Machine-learning estimates, not calculations

Within ML-estimated hybrid DFT (HSE06), a cadmium dopant on a hafnium site complexed with a phosphorus dopant on a silicon site (Cd_Hf–P_Si) in zircon-type HfSiO4 (remark: shallow levels aren't counted) is found to have a transition level below conduction band (-1/-3) of 0.99 eV.

Within estimated hybrid DFT (HSE06), B on Zn's site next to La on Zn's site in zinc-blende ZnSe (F-43m) (remark: shallow levels aren't counted) is found to have a transition level below conduction band (+2/0) of 0.39 eV.